Machine-learning estimates, not calculations

According to ML-estimated r2SCAN+rVV10, α-Pt2Si(112) grown on orthorhombic Pd7Se4(110) has an interfacial work of separation of 2.54 J m⁻².
At the ML-estimated r2SCAN+rVV10 level, Ru(0001) on Mo2N(101) (anti-anatase structure) (remark: this method has passed no lab check, and failed one on pairs that react) shows an interfacial work of separation of 4.31 J m⁻².
According to ML-estimated r2SCAN+rVV10, trigonal Nd2O2S(0001) grown on hexagonal WSe2(0001) has an interfacial work of separation of 0.33 J m⁻².
According to ML-estimated r2SCAN+rVV10, rock-salt PaN(100) grown on face-centered cubic Ni(110) has an interfacial work of separation of 4.22 J m⁻².
At the ML-estimated r2SCAN+rVV10 level, cubic ScSe(100) grown on C15 NdMg2(100) shows an interfacial work of separation of 1.21 J m⁻².
According to ML-estimated r2SCAN+rVV10, orthorhombic Mo2C(010) grown on tetragonal Hf2Ge(112) has an interfacial work of separation of 5.04 J m⁻².
At the ML-estimated r2SCAN+rVV10 level, cubic BaTe(100) grown on tetragonal HfO2(001) shows an interfacial work of separation of 0.86 J m⁻².
At the ML-estimated r2SCAN+rVV10 level, rhombohedral Sb(0001) grown on hexagonal Ti(10-10) shows an interfacial work of separation of 2.76 J m⁻².
According to ML-estimated r2SCAN+rVV10, rhombohedral ZnTiO3(0001) grown on cubic PbS(111) has an interfacial work of separation of 0.72 J m⁻².
According to ML-estimated r2SCAN+rVV10, cubic ScSe(100) grown on tetragonal Ta2Ni(211) has an interfacial work of separation of 2.26 J m⁻².
According to ML-estimated r2SCAN+rVV10, cubic Mg3NF3(100) grown on cubic LiCl(100) has an interfacial work of separation of 0.41 J m⁻².
At the ML-estimated r2SCAN+rVV10 level, hexagonal BaAg5(0001) grown on rhombohedral CdCl2(0001) (remark: this method failed a lab check: work of separation) shows an interfacial work of separation of 0.46 J m⁻².
According to ML-estimated r2SCAN+rVV10, fcc Pd(110) grown on orthorhombic InS(100) (remark: this method failed a lab check: work of separation) has an interfacial work of separation of 1.87 J m⁻².
According to ML-estimated r2SCAN+rVV10, hexagonal Nb2GaC(10-10) grown on orthorhombic BaAg2(011) has an interfacial work of separation of 1.23 J m⁻².
According to ML-estimated r2SCAN+rVV10, Pnma TlAgTe(001) on P-3m1 BaMg2Sb2(10-11) has an interfacial work of separation of 0.67 J m⁻².
According to ML-estimated r2SCAN+rVV10, orthorhombic PbBr2(101) grown on monoclinic Nb2O5(001) has an interfacial work of separation of 0.45 J m⁻².
At the ML-estimated r2SCAN+rVV10 level, hexagonal NbN(10-10) grown on rhombohedral TlBiTe2(10-14) (remark: this method failed a lab check: work of separation) shows an interfacial work of separation of 0.5 J m⁻².
According to ML-estimated r2SCAN+rVV10, orthorhombic Ca2SnO4(010) grown on hexagonal BaNiO3(10-10) has an interfacial work of separation of 1.68 J m⁻².
According to ML-estimated r2SCAN+rVV10, C2/c Nb2O5(100) on R-3m Sr3V2O8(0001) has an interfacial work of separation of 0.95 J m⁻².
At the ML-estimated r2SCAN+rVV10 level, TiSi2(001) (Fddd) grown on orthorhombic YSi(001) shows an interfacial work of separation of 2.07 J m⁻².
According to ML-estimated r2SCAN+rVV10, L21 Co2FeAl(100) grown on rock-salt TbAs(100) has an interfacial work of separation of 3.18 J m⁻².
According to ML-estimated r2SCAN+rVV10, I4/mmm In(110) on P42/mmc PtS(101) (remark: this method failed a lab check: work of separation) has an interfacial work of separation of 1.64 J m⁻².
According to ML-estimated r2SCAN+rVV10, CsCl-type TbZn(110) grown on cubic SrO(100) (remark: this method failed a lab check: work of separation) has an interfacial work of separation of 1.02 J m⁻².
At the ML-estimated r2SCAN+rVV10 level, cubic NbN(100) grown on orthorhombic MgB4(101) (remark: this method failed a lab check: work of separation) shows an interfacial work of separation of 2.28 J m⁻².
At the ML-estimated r2SCAN+rVV10 level, WC-type MoP(10-10) grown on trigonal Ag2F(10-10) shows an interfacial work of separation of 1.41 J m⁻².
At the ML-estimated r2SCAN+rVV10 level, P63/mmc Ti2GaC(10-10) on Pnma GaO2H(100) (remark: this method failed a lab check: work of separation) shows an interfacial work of separation of 1.3 J m⁻².
According to ML-estimated r2SCAN+rVV10, Fd-3m LuRh2(100) on Pnma GdScO3(100) (remark: this method failed a lab check: work of separation) has an interfacial work of separation of 2.22 J m⁻².
At the ML-estimated r2SCAN+rVV10 level, P6/mmm YSi2(11-20) on I-42d ZnSnAs2(110) (remark: this method failed a lab check: work of separation) shows an interfacial work of separation of 0.9 J m⁻².
At the ML-estimated r2SCAN+rVV10 level, P63mc CdSe(10-10) on Fm-3m LiI(100) shows an interfacial work of separation of 0.32 J m⁻².
According to ML-estimated r2SCAN+rVV10, cubic ScAl3(100) grown on cubic C(100) (remark: this method failed a lab check: work of separation) has an interfacial work of separation of 4.85 J m⁻².
According to ML-estimated r2SCAN+rVV10, rhombohedral AgScO2(11-20) grown on stannite Cu2CdGeTe4(103) has an interfacial work of separation of 0.86 J m⁻².
At the ML-estimated r2SCAN+rVV10 level, bcc Na(100) grown on monoclinic TaSb2(001) shows an interfacial work of separation of 1.43 J m⁻².